# Properties predicted by machine learning for possibly hypothetical materials (not calculations)

scandium in hexagonal close-packed cobalt at 550 K by ML-r2SCAN meta-GGA -> free energy of grain boundary segregation -0.7 eV
bilayer SnTe₂ by ML-r2SCAN+rVV10 (remark: this method failed a lab check) -> work of separation 0.32 J/m²
GaSb–GaSb₀.₅As₀.₅ heterointerface (substrate: GaSb(001)) by ML-HSE06 + spin-orbit coupling (remark: this method failed a lab check) -> VBO (GaSb relative to GaAs₀.₅Sb₀.₅) 0.1 eV
gallium tribromide (GaBr₃) [Cmcm] by ML-r2SCAN meta-GGA -> bulk modulus B0 9 GPa
Pnma Rb₂ZnCl₄(001)/P-3m1 BaMg₂Bi₂(0001) interface by ML-r2SCAN+rVV10 with HSE06 band edges -> VBO (Rb₂ZnCl₄ relative to BaMg₂Bi₂) -5.1 eV
CaAu₂O₄ [I4₁/a], nitrogen incorporated on the oxygen sublattice (N_O) by ML-HSE06 hybrid DFT (remark: further charges may be stable) -> acceptor level (0/−1) above Ev 2.6 eV
a-GaGeTe (atomic ratio Ga:Ge:Te = 20:16:64) by ML-r2SCAN+rVV10 (remark: a learned potential made the glass) -> formation energy -0.1 eV atom⁻¹
monolayer BiOBr on Pt(110) by ML-r2SCAN+rVV10 -> unrelaxed work of separation W_sep 0.7 J/m²
Ac2Hf2O7 [Fd-3m], (111) surface by ML-r2SCAN meta-GGA -> surface energy σ 1.3 J/m²
Ag₃Sb₂Te₂Pt₂S₅ (010) [Cc], from the bulk band edges by ML-HSE06 hybrid DFT -> E_vac − E_VBM 5.6 eV
BaSr₆LiMg₄Cu (112) [P4₂/mmc] by ML-r2SCAN meta-GGA -> electron work function 2.6 eV
a-GeAsSbSe (atomic ratio Ge:As:Sb:Se = 15:7:4:74) by ML-r2SCAN with HSE06's shift (remark: a learned potential made the glass; this method failed a lab check) -> estimated Tauc band gap 1.7 eV
Sc₃Pt₂ (201) [P4/mbm] by ML-r2SCAN+rVV10 -> surface energy σ 1.6 J/m²
CuSi₂ (100) [Fm-3m] by ML-r2SCAN+rVV10 -> surface energy σ 1.0 J/m²
amorphous In32Sn32Ga29Zn7 oxide by ML-r2SCAN+rVV10 (remark: a learned potential made the glass) -> Young's modulus 117 GPa
Hf2In4Co2Ni5Rh2 [P4mm] by ML-r2SCAN meta-GGA -> heat of formation -0.3 eV atom⁻¹
Pm-3m K3AuO(110) on P-3m1 Sm2O2Se(01-11) by ML-r2SCAN+rVV10 with HSE06 band edges (remark: 4f levels left out) -> VBO (K₃AuO relative to Sm₂O₂Se) 0.8 eV
a-B₂₄.₆Ca₁₉.₃O₅₆.₁ by ML-r2SCAN with HSE06's shift (remark: a learned potential made the glass; this method failed a lab check) -> estimated Tauc band gap 6.6 eV
TiNbMoPd [P321] by ML-r2SCAN meta-GGA -> bulk modulus B0 193 GPa
K₂Mg₄SiAs₂ [I4/mmm], at a temperature of 300 K by ML-r2SCAN meta-GGA -> lattice thermal conductivity without isotope scattering 4 W/m·K
CuAlBr4 [P-42c] by ML-HSE06 hybrid DFT -> clamped-ion dielectric permittivity ε(∞) 3.3
NbBiMo₆S₁₆ [Pmc2₁], temperature: 300 by ML-r2SCAN+rVV10 -> lattice contribution to the thermal conductivity at 300 K (directional average, single isotope per element, r2SCAN + BTE) 15 W/m·K
LaLu₀.₂₅Sc₀.₇₅O₃–PbZrO₃ heterointerface (substrate: Sr₀.₅Pb₀.₅ZrO₃(001)) by an ML model of a dielectric-dependent hybrid + spin-orbit coupling (remark: this method failed a lab check) -> CBO (PbZrO₃ relative to LaSc₀.₇₅Lu₀.₂₅O₃) -2.1 eV
NiAl(110)/monolayer GeSe by ML-r2SCAN+rVV10 with HSE06 band edges (remark: this method failed a lab check) -> n-type Schottky barrier 1.0 eV